ML-r2SCAN+rVV10 with HSE06 band edges predicts that F-43m HoAuSn(110) on P3221 SiO2(10-11), fit 2 (remark: 4f levels left out) has a hole barrier from HoAuSn into SiO2 of 5.00 eV.
ML-r2SCAN+rVV10 with HSE06 band edges gives P21/c La2Si2O7(001) on Pnna SnWO4(010) a hole barrier from La2Si2O7 into SnWO4 of -2.35 eV.
ML-r2SCAN+rVV10 with HSE06 band edges predicts that SnSe2 (0001) with a hexagonal MoTe2 (0001) overlayer has a hole barrier from MoTe2 into SnSe2 of 0.79 eV.
ML-r2SCAN+rVV10 with HSE06 band edges gives CdSnAs2 (100) with an orthorhombic SrZrO3 (001) overlayer, coincidence cell 2 a hole barrier from SrZrO3 into CdSnAs2 of -3.24 eV.
ML-r2SCAN+rVV10 with HSE06 band edges gives Pna21 MgGeN2(100) on F-43m InAs(110) a hole barrier from MgGeN2 into InAs of -1.52 eV.
ML-r2SCAN+rVV10 with HSE06 band edges predicts that RbHoO2 (0001) with a BaCl2 (001) overlayer (remark: 4f levels left out) has a hole barrier from BaCl2 into RbHoO2 of -3.68 eV.
ML-r2SCAN+rVV10 with HSE06 band edges predicts that rhombohedral GeTe (11-20) with a Sr3SiO5 (100) overlayer has a hole barrier from Sr3SiO5 into GeTe of -1.86 eV.
ML-r2SCAN+rVV10 with HSE06 band edges gives Hg2GeSe4 (001) with a monoclinic HfZrO4 (001) [ferroelectric hafnia (100)] overlayer a hole barrier from HfZrO4 into Hg2GeSe4 of -2.53 eV.
ML-r2SCAN+rVV10 with HSE06 band edges predicts that cubic LaAlO3 (110) with a CsCl (110) overlayer has a hole barrier from CsCl into LaAlO3 of -0.78 eV.
ML-r2SCAN+rVV10 with HSE06 band edges predicts that I-42d AgInS2(101) on Fd-3m ZnRh2O4(100) has a hole barrier from AgInS2 into ZnRh2O4 of 0.41 eV.
ML-r2SCAN+rVV10 with HSE06 band edges predicts that YN (100) with a SnO2 (100) overlayer has a hole barrier from SnO2 into YN of -3.12 eV.
ML-r2SCAN+rVV10 with HSE06 band edges gives rhombohedral Al2O3 (0001) with a SrCl2 (111) overlayer, coincidence cell 2 a hole barrier from SrCl2 into Al2O3 of 0.03 eV.